Compound, Symmetry, Functional, Predicted minimum direct band gap with spin-orbit coupling [eV]
Al9BeSiAs11, F-43m, ML-HSE, 1.75
NaGa2TeF11, P21212, ML-r²SCAN, 5.23
Fe2In2ZnPa2Sr3O15, P-3m1, ML-HSE, 3.74
AmZnYO6, P-31c, ML-r²SCAN, 1.12
CaSbO5As, P212121, ML-r²SCAN, 3.93
Rb3La2YSe6, C2/m, ML-HSE, 3.18
NbLaSrBaO6, P1, ML-r²SCAN, 3.79
SnPtTe, Pca21, ML-HSE, 0.56
IrBrF2, P-1, ML-r²SCAN+rVV10, 1.66
C14H30K8O4Y, P-1, ML-r²SCAN+rVV10, 3.00
Ag5NaF6, C2/m, ML-HSE, 1.79
ScCsI4, C2/c, ML-r²SCAN+rVV10, 2.47